To the reader: each result here is what a machine-learned model estimates the named functional would give, not a calculation or measurement. Some random noise has been added.

ML-predicted DFT-r2SCAN puts the work of separation (relaxed, with the impurity staying on whichever surface gives the lower energy) for WO$_3$(010) covered first with 11.7 atoms/nm² of S and then with Rh(111) (remark: not checked against measurements) at 0.04 J m⁻².
Within ML-predicted r²SCAN+rVV10, the relaxed work of adhesion for Sb(0001) bonded to TiSi(210) with 8.2 atoms/nm² of Cr in between (remark: this method has passed no lab check, and failed one on pairs that react) comes to about 2.3 J m⁻².
ML-predicted DFT-r2SCAN relaxed film-substrate work of separation for NaCl(001) covered first with 0.17 ML of H and then with TiN(001) (remark: not checked against measurements): 0.2 J m⁻².
This section concerns Ag(111) on LaGaO$_3$(010) with 6.6 atoms of B per square nanometre trapped beneath the film (remark: not checked against measurements), whose impurity-modified work of separation in ML-predicted DFT-r2SCAN is 0.8 J m⁻².
The ML-predicted r²SCAN+rVV10 value of the relaxed work of separation (impurity left on the energetically preferred surface) for the Os(0001)/YF$_3$(001) boundary decorated with 2.3 F atoms per square nanometre (remark: this method failed a lab check: a work of adhesion's change between two substrates) is 0.85 J m⁻².
The relaxed work of adhesion obtained with ML-predicted r²SCAN+rVV10 for ZrC(001) covered first with an amount of C equivalent to 0.86 ML and then with Mg(0001) (remark: this method has passed no lab check, and failed one on pairs that react) is 1.47 J m⁻².
